Estimates, from a fitted model

For each compound: ML-estimated forbidden gap [electronvolts]; ML-estimated modulus of elasticity [GPa]; ML-estimated formation enthalpy [eV/atom]; ML-estimated volume per atom [Å³]
K4SiS4: 3.6, 22.9, -1.42, 28.1
Cs2AgBi0.9Sb0.1Br6: 2.1, 23.2, -1.26, 36.2
Ru2TbCa3O9: 0.75, 157, -2.56, 12.33
NbNaRb2S4: 3.0, 20.4, -1.36, 29.8
ZrRb2S2: 1.3, 41.4, -1.45, 29.4
Rb2CdSbS4H: 2.7, 23.1, -0.83, 27.2
Cd0.9Al0.1O: 2.7, 102, -1.54, 13.65
Cs2Ni0.06SiCo0.94O4: 3.4, 56, -2.28, 18.47
YAgGeS4: 2.6, 59, -1.10, 22.1
Pb0.51Ge0.49Se: 0.79, 38.7, -0.41, 26.1
ErIn3Se6: 1.2, 50, -0.99, 26.3
Na2TeMoPd2O8: 1.8, 54, -1.49, 14.26
In3KSe5: 2.1, 28.5, -0.82, 30.0
Au9MnCs3Se17: 1.0, 25.7, -0.33, 27.7
Nb2Te3O8: 2.5, 74, -1.83, 15.57
Ga2MgGeS6: 3.3, 58, -0.98, 21.9